Estimated by a model fitted to DFT

Formula & Symmetry & Case & Method & Migration barrier [eV] \\
\hline
rocksalt TiC & - & Ti-vacancy-assisted migration of Ti-site Pt & surrogate DFT-r2SCAN & 5.06 \\
zincblende InP & - & In-vacancy-assisted migration of In-site Lu, charge state -3 & ML-predicted DFT-HSE06 & 1.78 \\
SnO & P4/nmm & La migration by the interstitial mechanism, tetragonal, charge +3 & ML-estimated DFT-HSE06 & 1.15 \\
orthorhombic YF3 & - & Ba interstitial migration, charge state +2 & surrogate DFT-HSE06 & 1.59 \\
ordered zincblende InGaAs2 & - & Pt interstitial migration, charge state 0 & ML-predicted DFT-r2SCAN & 0.5 \\
TiN & Fm-3m & Ta migration by the vacancy mechanism, rock-salt, on N's site, paired with a vacancy of N & estimated DFT-r2SCAN & 3.82 \\
rhombohedral YOF & - & Se interstitial migration, charge state 0 & ML-predicted DFT-r2SCAN & 1.3 \\
ZnO & P63mc & vanadium migration by the interstitial mechanism, wurtzite, charge +1 & ML-estimated DFT-HSE06 & 1.03 \\